Estimates, from a fitted model

For each compound: ML-estimated coefficient of thermal conductivity [W/(cm K)]; ML-estimated average volume per atom [Å³]; ML-estimated bulk modulus B [gigapascals]; ML-estimated heat of formation [eV per atom]
MgSnP$_{2}$ (No. 122), 0.080 25 63 -0.42
KFe2Cl5, 0.0117 24 20 -1.45
BaH7C3Se3N3O3, 0.0126 14.2 13 -0.66
Ca$_{4}$GdBi$_{3}$O$_{10}$, 0.0126 15.9 73 -2.51
PdCl, 0.057 20 35 -0.47
Be3Si2Te6, 0.0487 26 33 -0.34
InSn2PS5, 0.0089 24 26 -0.47
SrGa2GeSe6, 0.0070 26 39 -0.97
Co$_{1.1}$CuSn$_{0.9}$S$_{4}$, 0.0211 18.1 80 -0.53
CuC$_{4}$N$_{5}$, 0.0364 15.6 26 0.45
LiS, 0.0245 17.0 32 -1.14
Ga0.16Al0.84P, 0.235 20 90 -0.76
ZnCr$_{2}$Te$_{4}$ (No. 227), 0.0225 26 57 -0.48
Nb$_{4}$AsTe$_{4}$, 0.0152 24 69 -0.62
Na$_{3}$Y$_{3}$Be$_{2}$F$_{16}$, 0.0256 12.5 66 -3.90
Ge2Ru, 0.061 15.3 170 -0.27
RbHg$_{3}$S$_{2}$I$_{3}$, 0.00308 34 17 -0.58
Ca13.7Sr0.3MnBi11, 0.0093 31 39 -0.91
RbInSe$_{1.2}$S$_{0.8}$, 0.0114 31 24 -1.10
Tb$_{2}$Te$_{5}$, 0.212 29 51 -1.15
Ba$_{3}$CaY$_{6}$As$_{2}$Se$_{18}$, 0.0064 27 48 -1.75
Ta$_{2}$PdS$_{4}$, 0.0331 18.3 100 -1.05
B$_{2}$SO$_{6}$, 0.102 10.4 37 -2.05
Cu$_{2}$Y$_{0.01}$Ge$_{0.99}$Se$_{3}$, 0.0157 22 58 -0.30
Dy$_{5}$Sn$_{2}$Sb$_{2}$, 0.067 27 66 -1.02
CaCd$_{2}$Bi$_{2}$, 0.0130 30 41 -0.39
NaBiSeTe, 0.0060 29 34 -0.62
BrCd, 0.0111 29 21 -0.80
HfC$_{0.13}$O$_{0.87}$, 0.086 12.8 220 -2.64
Cs$_{2}$PbCl$_{4}$ (No. 123), 0.0050 37 14 -1.83
BaIn$_{2}$Te$_{4}$, 0.0075 37 22 -0.89
Nb$_{5}$Br$_{9}$, 0.0217 26 24 -1.04